A machine-learned model estimated all of the following values to approximate the stated functional; they are not calculations or measurements. Some random noise has been added.

Applied to the indium(101)/barium fluoride (111) stack with a sheet density of 3.0e14 chlorine atoms per cm² between the layers (remark: not checked against measurements), ML-estimated r2SCAN gives the work of separation (relaxed, with the impurity staying on whichever surface gives the lower energy) as about 0.29 J/m².
ML-estimated r2SCAN+rVV10 relaxed interfacial work of separation for lithium metasilicate (100) covered first with carbon at 5.4 atoms per nm² and then with copper(111) (remark: this method failed a lab check: a work of adhesion's change between two substrates): about 0.5 J/m².
Our ML-estimated r2SCAN+rVV10 estimate of the relaxed interfacial work of separation for lanthanum(111) bonded to Hf-ended hafnium diboride (0001) with carbon at 1.50 monolayer coverage in between (remark: this method has passed no lab check, and failed one on pairs that react) is 4.00 J/m².
ML-estimated r2SCAN | an interface holding 1.1e15 carbon atoms per square centimetre between tantalum(110) and polar orthorhombic hafnia-type hafnium oxide (110) (remark: not checked against measurements) | relaxed adhesion energy (work per area to split the interface, minimized over which surface keeps the impurity) | about 1.4 J/m²
The ML-estimated r2SCAN functional places the film-substrate work of separation (including relaxation, with the impurity remaining on the surface where it is more stable) for platinum(111) bonded to rutile-type titanium dioxide (110) with a sheet density of 7.8e14 phosphorus atoms per cm² in between (remark: not checked against measurements) at 0.9 J/m².
For the interfacial work of separation (both surfaces relaxed, impurity retained by the one that binds it more strongly) of the tantalum(110)/molybdenum disilicide (001) junction incorporating 12.0 atoms/nm² of nitrogen (remark: this method has passed no lab check, and failed one on pairs that react), ML-estimated r2SCAN+rVV10 yields 1.5 J/m².
In ML-estimated r2SCAN, the relaxed film-substrate work of separation associated with tin(100) on lanthanum oxybromide (001) with 1/3 ML of nitrogen trapped beneath the film (remark: not checked against measurements) is 0.1 J/m².
The ML-estimated r2SCAN+rVV10 value of the impurity-modified work of separation for palladium(111) bonded to Pt-ended PtCoO2(0001) with oxygen impurities at 1.3e15 cm⁻² in between (remark: this method has passed no lab check, and failed one on pairs that react) is 3.1 J/m².
Entry for the nickel monoaluminide (110)/dititanium nitride (110) stack with a sheet density of 4.8e14 aluminum atoms per cm² between the layers (remark: this method has passed no lab check, and failed one on pairs that react): ML-estimated r2SCAN+rVV10 interfacial work of separation (both surfaces relaxed, impurity retained by the one that binds it more strongly) = about 2.9 J/m².
Based on ML-estimated r2SCAN, the relaxed work of adhesion for a layer of platinum(001) on a substrate of baddeleyite-type hafnium oxide (-111) with 13.0 chlorine atoms per square nanometre sandwiched between them (remark: not checked against measurements) is estimated at 0.66 J/m².
The ML-estimated r2SCAN number for the work of adhesion (energy per area to part the interface into relaxed surfaces, leaving the impurity where the energy is lower) of dimolybdenum carbide (111) coated with copper(001), with chlorine at 4.1 atoms per nm² at the boundary (remark: not checked against measurements) is 0.7 J/m².
In ML-estimated r2SCAN, the relaxed work of adhesion associated with Nb-ended niobium diboride (0001) coated with gold(111), with 14.0 sulfur atoms per square nanometre at the boundary (remark: not checked against measurements) is 0.2 J/m².
For the interfacial work of separation of a layer of molybdenum(110) on a substrate of lanthanum scandate (100) with 2.2e14 nitrogen atoms per square centimetre sandwiched between them (remark: this method failed a lab check: a work of adhesion's change between two substrates), ML-estimated r2SCAN+rVV10 yields 2.05 J/m².
ML-estimated r2SCAN | indium(101) on scandium diboride (10-11) with chlorine impurities at 1.1e15 cm⁻² where the two meet (remark: not checked against measurements) | relaxed separation work (lower of the values for leaving the impurity on the film or on the substrate) | about 0.4 J/m²
Note on ruthenium(0001) deposited over 7.4 atoms of chlorine per square nanometre on molybdenum dioxide (010) (remark: not checked against measurements): relaxed separation work with ML-estimated r2SCAN is about 0.2 J/m².
